Machine-learning estimates, not calculations

According to ML-estimated r2SCAN+rVV10, Ho (0001)/VRh₃ (100) has a work of separation of 4.49 J/m².

According to ML-estimated r2SCAN+rVV10, Bi₄Se₃ (0001)/LaSe (100) has a work of separation of 0.94 J/m².

At the ML-estimated r2SCAN+rVV10 level, I4/mcm CuAl2(110) on P3121 GeO2(10-11) (remark: this method failed a lab check: work of separation) shows a work of separation of 2.13 J/m².

According to ML-estimated r2SCAN+rVV10, cubic C (100)/PbBrF (001) has a work of separation of 0.46 J/m².